Surrogate-model predictions

| compound | theory | remark | work of separation [J/m²] |
|---|---|---|---|
| P4/mcc NbTe4(100)/P63/mmc Co(0001) junction | ML-r2SCAN+rVV10 | - | 1.45 |
| P-3m1 Ta2C(10-10) on P4/nmm SrHBr(001) | ML-r2SCAN+rVV10 | this method failed a lab check: work of separation | 0.8 |
| Fm-3m La(100)/Im-3m K(110) junction | ML-r2SCAN+rVV10 | - | 0.5 |
| PbF2(110)/CoAl(110) interface | ML-r2SCAN+rVV10 | this method failed a lab check: a work of adhesion's change between two substrates | 0.88 |
| Pm-3m YbPd(111) on R-3m Bi2Se3(0001) | ML-r2SCAN+rVV10 | this method failed a lab check: work of separation | 1.42 |
| C2/m NbAs2(20-1) on I4/mcm Zr2Si(001) | ML-r2SCAN+rVV10 | - | 3.65 |
| Cmcm Nb2B3(010)/P63mc CdSe(10-10) junction | ML-r2SCAN+rVV10 | this method failed a lab check: work of separation | 1.65 |
| Cmcm CaAg(111)/Fm-3m La(111) junction | ML-r2SCAN+rVV10 | - | 1.45 |
| Pnma TiB(001)/Pnma NiSi(111) junction | ML-r2SCAN+rVV10 | - | 4.41 |
| Pmn21 Cu2ZnSiS4(010)/P212121 BaGeO3(001) junction | ML-r2SCAN+rVV10 | - | 0.45 |
| P42/mnm Ti2N(110)/I4/mmm Ba2ZrO4(110) junction | ML-r2SCAN+rVV10 | this method failed a lab check: work of separation | 1.88 |
| Pm-3m TiRu(110) on P63/m Nb3Se4(10-10) | ML-r2SCAN+rVV10 | - | 2.04 |
| I4/mcm Mo5Si3(101) on I4/mcm Ir3Si(101) | ML-r2SCAN+rVV10 | - | 4.79 |
| KCl(110)/Ni(001) interface | ML-r2SCAN+rVV10 | this method failed a lab check: a work of adhesion's change between two substrates | 0.62 |
| R-3m RbHoO2(10-14)/I41/a CaZnF4(112) junction | ML-r2SCAN+rVV10 | - | 0.98 |
| HfSi(111)/Ti(0001) interface | ML-r2SCAN+rVV10 | this method has passed no lab check, and failed one on pairs that react | 4.13 |